{"compound": "Nb5In2Ca", "space_group": "Fmmm", "system": "(011) surface", "method": "ML-RPBE", "*CO adsorption energy ΔE from RPBE [eV]": -2.47}
{"compound": "(101) ScPS₄ surface", "space_group": "I4₁/acd", "method": "an ML model of the study of adsorption in HSE06 (starting from r2SCAN+rVV10's structures)", "HSE06 adsorption energy of CO [eV]": -0.38}
{"compound": "GaNbO4", "space_group": "Cmcm", "system": "(010) surface", "method": "an ML model of the study of adsorption in HSE06+D4 (starting from r2SCAN's structures)", "HSE06-D4 adsorption energy of CH₃ [eV]": 1.24}
{"compound": "(10-10) CoCuGe₃SbPd₃ surface", "space_group": "P-62m", "method": "ML-RPBE", "*OH adsorption energy ΔE from RPBE [eV]": 0.05}
{"compound": "SmIr3Th2", "space_group": "P6/mmm", "system": "(20-21) surface", "method": "ML-RPBE", "oxygen adsorption energy calculated with the RPBE functional [eV]": -2.19}
{"compound": "TiMo₃Co₃ intermetallic", "space_group": "Pmma", "system": "(001) facet", "method": "ML-RPBE", "hydrogen adsorption energy calculated with the RPBE functional [eV]": -0.63}
{"compound": "strontium gold silicide (SrAu₉Si₂)", "space_group": "I4₁/amd", "system": "(103) facet", "method": "an ML model of the study of adsorption in HSE06 (starting from r2SCAN's structures)", "HSE06 adsorption energy of CO [eV]": -0.62}
{"compound": "calcium palladium silicide (Ca₂Pd₇Si₄)", "space_group": "Pmn2₁", "system": "(110) facet", "method": "ML-r²SCAN", "F adsorption energy (r2SCAN) [eV]": -2.13}
{"compound": "copper tin phosphide (CuSnP)", "space_group": "P4/nmm", "system": "(103) facet", "method": "ML-r²SCAN", "H adsorption energy (r2SCAN) [eV]": -0.16}
{"compound": "LaCu₂Ga₂ intermetallic", "space_group": "I4/mmm", "system": "(111) facet", "method": "ML-BEEF-vdW, on RPBE's structures", "adsorption energy ΔE_ads of CO calculated with the BEEF-vdW functional [eV]": -0.88}
{"compound": "(010) Sr₄BiSbN surface", "space_group": "Cmcm", "method": "ML-RPBE", "hydrogen adsorption energy calculated with the RPBE functional [eV]": -0.29}
{"compound": "cesium carbide (CsC₈)", "space_group": "Fddd", "system": "(001) facet", "method": "ML-RPBE", "hydrogen adsorption energy calculated with the RPBE functional [eV]": 0.14}
{"compound": "(001) Y₃AsTe₃ surface", "space_group": "P2₁/m", "method": "ML-RPBE", "hydrogen adsorption energy calculated with the RPBE functional [eV]": 0.74}
{"compound": "calcium palladium germanide (CaPd₅Ge₂)", "space_group": "Immm", "system": "(103) facet", "method": "ML-r²SCAN", "H adsorption energy (r2SCAN) [eV]": -0.48}
{"compound": "uranium zirconium nitride (UZr₂N₃)", "space_group": "Pmmn", "system": "(201) facet", "method": "an ML model of the study of adsorption in HSE06+D4 (starting from r2SCAN's structures)", "H adsorption energy (HSE06+D4) [eV]": -0.99}
{"compound": "(0001) Al₁₆Cd₄As₁₆SO₃ surface", "space_group": "P-3m1", "method": "an ML model of the study of adsorption in HSE06 (starting from r2SCAN's structures)", "E_ads(F) from HSE06 [eV]": 0.28}
{"compound": "YLiNi5Au5In20", "space_group": "Cm", "system": "(100) surface", "method": "an ML model of the study of adsorption in HSE06+D4 (starting from r2SCAN's structures)", "HSE06-D4 adsorption energy of OH [eV]": -1.00}
{"compound": "(20-25) Sr₃V₅NiAgPt₈ surface", "space_group": "R3m", "method": "ML-RPBE", "hydrogen adsorption energy calculated with the RPBE functional [eV]": -0.60}
{"compound": "(010) Sr₂GeB₂Os₇ surface", "space_group": "P2₁2₁2", "method": "an ML model of the study of adsorption in HSE06+D4 (starting from r2SCAN's structures)", "HSE06-D4 adsorption energy of H₂O [eV]": -1.01}
{"compound": "Ca₃Rh₂Au₃ intermetallic", "space_group": "P-62m", "system": "(11-21) facet", "method": "ML-RPBE", "hydrogen adsorption energy calculated with the RPBE functional [eV]": -0.49}
{"compound": "Ti27S50", "space_group": "P1", "system": "(110) surface", "method": "ML-BEEF-vdW, on RPBE's structures", "adsorption energy ΔE_S calculated with the BEEF-vdW functional [eV]": -0.36}
{"compound": "TbGdAlNi3Pb2", "space_group": "P4/mmm", "system": "(312) surface", "method": "ML-RPBE", "oxygen adsorption energy calculated with the RPBE functional [eV]": -1.70}
{"compound": "(100) ordered W₀.₅Mo₀.₅Rh₃ surface", "space_group": "F-43m", "method": "ML-r²SCAN", "O adsorption energy (r2SCAN) [eV]": -1.12}
{"compound": "CuAmOTe", "space_group": "P4/nmm", "system": "(110) surface", "method": "ML-RPBE", "nitrogen adsorption energy calculated with the RPBE functional [eV]": 1.63}